ML-DFT-r2SCAN gives a Ni3Au gate on ZrO2 (remark: a learned potential made the glass; this method failed a lab check) an effective gate work function φ_m,eff of 4.46 eV.
ML-DFT-r2SCAN gives crystalline NiW on amorphous Al2O3 with 2 O/nm² between them (remark: a learned potential made the glass; this method failed a lab check) an effective gate work function φ_m,eff of 4.48 eV.
ML-DFT-r2SCAN gives an AgAu gate on HfO2 (remark: a learned potential made the glass; this method failed a lab check) an effective gate work function φ_m,eff of 4.37 eV.
ML-DFT-r2SCAN predicts that a Tl3Al gate on HfO2 (remark: a learned potential made the glass; this method failed a lab check) has an effective gate work function φ_m,eff of 3.63 eV.
ML-DFT-r2SCAN predicts that a Pd3Ba gate on HfO2, interfacial oxygen 7 nm⁻² (remark: a learned potential made the glass; this method failed a lab check) has an effective gate work function φ_m,eff of 4.81 eV.
ML-DFT-r2SCAN predicts that a Ti3Mn gate on Al2O3 (remark: a learned potential made the glass; this method failed a lab check) has an effective gate work function φ_m,eff of 3.67 eV.
ML-DFT-r2SCAN gives Nb3Pb on amorphous Al2O3 with 7 O/nm² between them (remark: a learned potential made the glass; this method failed a lab check) an effective gate work function φ_m,eff of 4.67 eV.
ML-DFT-r2SCAN gives a crystalline Ti3IrC4 gate on Al2O3, interfacial oxygen 2 nm⁻² (remark: a learned potential made the glass; this method failed a lab check) an effective gate work function φ_m,eff of 3.97 eV.
ML-DFT-r2SCAN gives crystalline HfPtC2 on amorphous ZrO2 with 4.5 O/nm² between them (remark: a learned potential made the glass; this method failed a lab check) an effective gate work function φ_m,eff of 3.85 eV.
ML-DFT-r2SCAN predicts that a crystalline Nb3TiN4 gate on HfO2 (remark: a learned potential made the glass; this method failed a lab check) has an effective gate work function φ_m,eff of 3.70 eV.
ML-DFT-r2SCAN predicts that a largely disordered Al gate on SiO2 (remark: a learned potential made the glass; this method failed a lab check) has an effective gate work function φ_m,eff of 3.86 eV.
ML-DFT-r2SCAN gives an Au3Hf gate on SiO2 (remark: a learned potential made the glass; this method failed a lab check) an effective gate work function φ_m,eff of 4.32 eV.
ML-DFT-r2SCAN gives AgSc on amorphous HfO2 (remark: a learned potential made the glass; this method failed a lab check) an effective gate work function φ_m,eff of 3.37 eV.
ML-DFT-r2SCAN predicts that a Rh3V gate on ZrO2 (remark: a learned potential made the glass; this method failed a lab check) has an effective gate work function φ_m,eff of 4.50 eV.
ML-DFT-r2SCAN gives an AlSr gate on Al2O3 (remark: a learned potential made the glass; this method failed a lab check) an effective gate work function φ_m,eff of 3.27 eV.
ML-DFT-r2SCAN gives a Ta3Zr gate on ZrO2, interfacial oxygen 2 nm⁻² (remark: a learned potential made the glass; this method failed a lab check) an effective gate work function φ_m,eff of 3.78 eV.
ML-DFT-r2SCAN gives a Ru3V gate on HfO2 (remark: a learned potential made the glass; this method failed a lab check) an effective gate work function φ_m,eff of 4.21 eV.
ML-DFT-r2SCAN predicts that a crystalline Hf3WN4 gate on HfSiO4, interfacial oxygen 4.5 nm⁻² (remark: a learned potential made the glass; this method failed a lab check) has an effective gate work function φ_m,eff of 4.42 eV.
ML-DFT-r2SCAN gives ScPt on amorphous HfSiO4 (remark: a learned potential made the glass; this method failed a lab check) an effective gate work function φ_m,eff of 3.89 eV.
ML-DFT-r2SCAN predicts that a largely disordered Tc3Sr gate on HfO2, interfacial oxygen 7 nm⁻² (remark: a learned potential made the glass; this method failed a lab check) has an effective gate work function φ_m,eff of 3.64 eV.
ML-DFT-r2SCAN predicts that a Cr3Zr gate on HfO2, interfacial oxygen 7 nm⁻² (remark: a learned potential made the glass; this method failed a lab check) has an effective gate work function φ_m,eff of 3.92 eV.
ML-DFT-r2SCAN predicts that a largely disordered Zr3Rh gate on HfO2 (remark: a learned potential made the glass; this method failed a lab check) has an effective gate work function φ_m,eff of 3.55 eV.
ML-DFT-r2SCAN predicts that largely disordered Sc on amorphous ZrO2 with 4.5 O/nm² between them (remark: a learned potential made the glass; this method failed a lab check) has an effective gate work function φ_m,eff of 3.44 eV.
ML-DFT-r2SCAN predicts that a crystalline Ta3Mo gate on ZrO2, interfacial oxygen 2 nm⁻² (remark: a learned potential made the glass; this method failed a lab check) has an effective gate work function φ_m,eff of 3.78 eV.